A fitted model's guesses for real and hypothetical materials (not first-principles results).

With ML-r²SCAN, we obtain for Ba4Y2Mn3Al9 in C2 a modulus of elasticity in shear of 31.1 GPa. With ML-DD-RSH-CAM, we obtain for the point defect S_Be in ordered BeTe0.75S0.25 in Pmn21 (remark: further charges may be stable) an ε(0/1+) − E_v of 0.51 eV. With ML-HSE, we obtain for Ca2SbH in Fd-3m an optical permittivity ε_opt of 7.98. Calculations on MoAs in Pnma with ML-r2SCAN, quasi-harmonic to first order yield a direction-averaged linear expansion coefficient α_L(300 K) computed with the r2SCAN functional of 8.1 ppm/°C. With ML-r²SCAN, we obtain for ordered BaHf0.5Zr0.5N2 in P4mm (remark: without LO-TO splitting) a highest Γ-point phonon frequency of 730 cm-1. Calculations on beta-HgB4O7 (at 300 K) with ML-r²SCAN yield an isotopically pure κ_ph of 7.2 W/mK. Calculations on V6MgCr in Pm-3n with ML-r²SCAN yield a predicted band-gap energy of 0.00 eV. Calculations on Al3Sc (111) bonded to rutile-type SnO2 (100) with ML-r2SCAN+rVV10 (remark: this method failed a lab check) yield an interface separation energy of 2.87 J/m2. With ML-r²SCAN, we obtain for K2LiVS4(001) in Fddd a surface energy γ of 0.16 J/m2. Calculations on TmWO4Cl in P-1 (at 300 K) with ML-r2SCAN+U yield an isotopically pure κ_ph of 2.28 W/mK. With ML-r²SCAN, we obtain for a-SiO2/a-HfO2 (oxide layer: 75% Sr + 25% Ga) (remark: a learned potential made the glass; this method failed a lab check; the HfO2 is largely crystalline) a threshold-voltage change (ΔV_TH) of -0.889 V. With ML-PBEsol+U, we obtain for CuMgV2O7 in Cc a static dielectric constant of 10.4. Calculations on YCo4Zn(010) in Cmmm with ML-r²SCAN yield an E_ads(O) from r2SCAN of -2.14 eV. Calculations on ordered Sn0.5Si0.5F3(331) in Fm-3m with ML-r²SCAN yield a surface energy γ of 0.11 J/m2. Calculations on the Tl (10-10)/GaS monolayer contact with ML-r2SCAN+rVV10 yield an unrelaxed work of separation W_sep of 0.29 J/m2. With ML-r²SCAN, we obtain for TaNiB3(001) in Cmcm an electron work function of 4.89 eV. With ML-HSE, we obtain for VIO6 in R-3 a predicted band-gap energy of 2.50 eV. Calculations on Ni4Sn3As3Rh2 in Pc with ML-r²SCAN yield a ΔE_f of -0.35 eV atom⁻¹. Calculations on MgVS3O11 in P21/c with ML-r2SCAN+U yield a bulk modulus B_0 of 52 GPa. Calculations on PbPuV2O8(010) in C2/m with ML-r²SCAN yield a surface energy γ of 0.43 J/m2. Calculations on AlNb2O6(110) in P42/mnm with ML-r²SCAN yield a surface energy γ of 0.77 J/m2. Calculations on a-HfO2 covered by largely disordered CaAu with ML-r²SCAN (remark: a learned potential made the glass; this method failed a lab check) yield a WF_eff of 3.39 eV. With ML-r²SCAN, we obtain for amorphous Co56Fe13Ta22Nb9 (remark: a learned potential made the glass; the modulus is about 15% above a fully relaxed glass's) an elastic modulus of 161 GPa. Calculations on Ba4Sr2TaV2Bi3O18 in P3 with ML-r²SCAN yield a bulk modulus B_0 of 59 GPa.